The numbers that follow are not calculations or measurements: all are machine-learned estimates of what the specified method would give. Some random noise has been added.

Estimated HSE06 predicts the pairing energy (isolated neutral defects minus neutral pair, positive if bound) for Zr occupying one Te site immediately neighbouring H substituting for Mo in monolayer MoTe2 to be 3.7 eV.
Evaluating the pair binding energy (energy of the isolated neutral defects minus that of the neutral pair) for Br at a site normally held by O as a nearest neighbour of the Ag_i defect in ZnO (P63mc) with estimated HSE06 gives -0.6 eV.
Property: binding energy; system: the nearest-neighbour configuration of Ge at a site normally held by Zr and a single Si vacancy in zircon, ZrSiO4 (remark: all defects neutral); estimated HSE06 value: 1.05 eV.
The estimated HSE06 binding energy (energy released when two neutral defects form a neutral pair) for a pair of adjacent defects in α-Al2O3 comprising substitutional Hf on the Al site and one Mo atom in an interstitial position is 1.5 eV.
With the estimated HSE06 functional, the binding energy (drop in energy from two distant neutral defects to one neutral pair) for the nearest-neighbour pair of a single F atom replacing Mo and Re on the Te sublattice in monolayer MoTe2 works out to 3.6 eV.
For interstitial Cr in the first coordination shell of one H atom in an interstitial position in In2O3 (Ia-3) (remark: all defects neutral), estimated HSE06 gives the defect-pair binding energy as 0.4 eV.
For reference, the estimated HSE06 binding energy (energy released when two neutral defects form a neutral pair) for an extra Fe atom between lattice sites and an extra C atom between lattice sites side by side in wurtzite BeO is 4.76 eV.
When the nearest-neighbour configuration of the Br_O substitutional defect and an extra Na atom between lattice sites in LaAlO3 is treated with estimated HSE06, the defect binding energy (pair and separate parts all uncharged, positive means bound) is 0.4 eV.
Estimated HSE06 predicts the association energy (energy released on pairing, with all species neutral) for the nearest-neighbour configuration of the Si_Te substitutional defect and Si occupying one Te site in zinc-blende ZnTe to be about 0.11 eV.
At the estimated HSE06 level, the pair binding energy (energy of the isolated neutral defects minus that of the neutral pair) for the nearest-neighbour pair of the C-on-Mg substitution and one S atom in an interstitial position in rock-salt MgO is 6.15 eV.
For the first-neighbour pair formed by La on the Zr sublattice and a single Zn atom replacing Zr in monoclinic ZrO2, estimated HSE06 gives the neutral-pair binding energy (positive when the pair is more stable than its separate neutral parts) as about -0.35 eV.
Method: estimated HSE06; property: complex binding energy (sum of the two neutral formation energies minus that of the neutral pair); structure: one P atom in place of a host O atom as a nearest neighbour of substitutional H on the O site in GeO2 (P3121); value: 1.0 eV.
